Estimates, from a fitted model

ML-estimated high-frequency dielectric constant:
LiCaSb 9.2
Ca₀.₉₂Eu₀.₀₈Se 4.93
YbF₅ 2.46
K₃InNi₃S₆ 5.2
ScSb₂Cl₁₃ 3.14
K₃AgS₂ 3.33
NaO2Pr 3.63
Sc2Cl3 6.1